ML-DD-RSH-CAM gives Li at the Ca position (LiCa) in CaSi(BO₃)₂ in R3̄, #148 (remark: further charges may be stable) a donor level (+1/0) above E_v of 1.35 eV. ML-hybrid DFT (HSE06) gives Te on P's site in SrP2 in P21/c (remark: further charges may be stable) a donor level (+1/0) above E_v of 0.85 eV. ML-hybrid DFT (HSE06) gives an O interstitial (Oᵢ) in KAgSn₂P₂O₁₀ in P2₁/c, #14 (remark: further charges may be stable) a donor level (+1/0) above E_v of 0.78 eV. ML-hybrid DFT (HSE06) predicts that a vacancy on the F sublattice (VF) in NaHoF₄ (sodium holmium fluoride) in C2/m, #12 (remark: further charges may be stable; 4f levels left out) has a donor level (+1/0) above E_v of 7.55 eV. ML-r2SCAN+rVV10 with HSE06 band edges predicts that In at the Cd position (InCd) in CdSnAsP in I2₁2₁2₁, #24 (remark: further charges may be stable) has a donor level (+1/0) above E_v of 0.70 eV. ML-hybrid DFT (HSE06) gives a N antisite on the H site (NH) in C₆H₁₀Br₄FeN₂ in P2₁/m, #11 (remark: further charges may be stable) a donor level (+1/0) above E_v of 0.39 eV. ML-r2SCAN with HSE06 band edges predicts that La at the Sr position (LaSr) in Sr₂ZnO₃ in Pnma, #62 (remark: further charges may be stable) has a donor level (+1/0) above E_v of 4.30 eV. ML-hybrid DFT (HSE06) gives Mg at the Cu position (MgCu) in Cu₂Zn₂O₃ in Cmc2₁, #36 (remark: further charges may be stable) a donor level (+1/0) above E_v of 1.50 eV. ML-hybrid DFT (HSE06) gives Cl at the Te position (ClTe) in MgSc₂Te₄ in P3̄m1, #164 (remark: further charges may be stable) a donor level (+1/0) above E_v of 1.11 eV. ML-hybrid DFT (HSE06) predicts that interstitial Sc in YSc3C3 in R3c (remark: further charges may be stable) has a donor level (+1/0) above E_v of 0.91 eV. ML-hybrid DFT (HSE06) predicts that I at the Te position (ITe) in YAgTe₂ in P4̄2₁m, #113 (remark: further charges may be stable) has a donor level (+1/0) above E_v of 1.45 eV. ML-r2SCAN with HSE06 band edges gives Fe at the Mg position (FeMg) in MgZn₂N₂ in P3̄m1, #164 (remark: further charges may be stable) a donor level (+1/0) above E_v of 1.10 eV. ML-r2SCAN with HSE06 band edges gives an O interstitial (Oᵢ) in La₂OSe₂ in Ibam, #72 (remark: further charges may be stable) a donor level (+1/0) above E_v of 0.21 eV. ML-r2SCAN+rVV10 with HSE06 band edges gives an In antisite on the N site (InN) in cubic indium nitride (remark: further charges may be stable) a donor level (+1/0) above E_v of 0.47 eV. ML-r2SCAN with HSE06 band edges predicts that Br on S's site in CdS in F-43m (remark: further charges may be stable) has a donor level (+1/0) above E_v of 2.10 eV. ML-hybrid DFT (HSE06) predicts that As on Mg's site in Mg2NbN3 in C2/c (remark: further charges may be stable) has a donor level (+1/0) above E_v of 2.15 eV.